Output of a DFT surrogate for materials that may not exist (not calculations):

ML-r2SCAN+U gives Na2CdMn3O8 (P213) an estimated dE_g^dir/d ln V of -2.91 eV.
ML-DFT (r2SCAN) gives the barium silver manganese selenide BaAgMnSe₃ (#11) a charge-current spin polarization Pj of 99 %.